Estimates, from a fitted model

For each compound: ML-estimated refractive index; ML-estimated Debye temperature [K]; ML-estimated total thermal conductivity [W/mK]; ML-estimated band gap [electron volts]
NaBrO2 = 1.7 240 1.72 2.98
sodium scandium molybdenum oxide (NaScMo2O6) = 2.2 530 5.1 1.12
Ti3N4 = 3.7 770 7.1 0.89
manganese gallium oxide (Mn3Ga2O6) = 2.0 500 5.7 3.39
K3Sb5S11 = 2.6 190 1.17 1.93
Sc0.024Pr0.016Sn0.97Mn0.98Fe0.01B2O6 = 1.8 560 7.3 3.42
lithium titanium indium oxide (LiTi2InO6) = 2.2 540 3.57 3.69
cesium manganese fluoride (CsMnF6) = 1.5 170 1.23 2.35
RbFe3P4H2O16 [C2/c] = 1.8 490 3.72 2.46
B4H6CO = 1.6 350 3.89 6.28
Cs2CuW2O14H12 = 1.7 260 1.36 3.06
potassium tantalum oxide (K4Ta6O17) = 2.0 400 3.09 3.82
Rb3La2SI7 = 1.9 120 0.394 3.41
FeO3H3 = 1.9 550 4.79 2.85
sodium molybdenum nitride (Na3MoN3) [Cc] = 2.2 380 3.98 2.20
Rb2Ba2Te3O12 [P213] = 1.8 320 1.50 3.18
H2Mn2S3O12 = 1.6 390 1.95 6.13
SrSiP2 = 2.9 330 5.6 1.94
Rb2Ni2(SeO4)3 = 1.7 300 2.37 3.68
Mg4Cl6O = 1.7 330 2.22 7.13
KFeGe3O8 = 1.7 380 3.41 3.07
Ca3Ga2H12O12 [Ia-3d] = 1.6 480 2.03 5.66
BaAg5AsS6 = 2.5 190 0.269 1.62
Rb4Ni3Br10 = 1.8 150 0.83 2.43
promethium selenide (Pm2Se3) = 3.2 250 1.39 1.83
Sn3AlSe4Br = 3.1 170 0.63 1.62
Ca2Tl2Se3O12 = 1.8 260 1.45 4.19
BaTa2O3(AsO4)2 = 1.9 360 2.57 3.85
ZnBH4F3 = 1.4 280 1.26 7.23
potassium sodium molybdenum oxide (KNaMoO4) = 1.7 320 2.06 4.56
Y2TeO2 = 2.5 320 5.01 2.18
NaHfSi4H6O3 = 2.1 310 2.18 3.13